Surrogate-model predictions for materials that may not exist (not first-principles results).

Cr4TcW3 [P4/mmm, No. 123]; ML-r2SCAN; lowest plasma frequency: 4.32 eV
LaZn6Ga2 [P4/mmm]; ML-r2SCAN; lowest plasma frequency: 5.31 eV
Zn3Rb3O8 [R-3m]; ML-r2SCAN; lowest plasma frequency: 0.55 eV
La3Mg2Ir [P4/m]; ML-r2SCAN; lowest plasma frequency: 2.34 eV
In2Pd5Pt [Pbam, No. 55]; ML-r2SCAN; lowest plasma frequency: 4.49 eV
CCa8Co2N [P1, No. 1]; ML-r2SCAN; lowest plasma frequency: 1.00 eV
YMnGa4 [Pmma]; ML-r2SCAN; lowest plasma frequency: 2.40 eV
Ca3MgN3S10Ta6Yb [I4mm, No. 107]; ML-r2SCAN; lowest plasma frequency: 0.35 eV